CdInPSe (R3m), Sn on In's site
functional: ML-r2SCAN+rVV10 with HSE06 band edges
remark: further charges may be stable
transition level above valence band (+1/0): 1.34 eV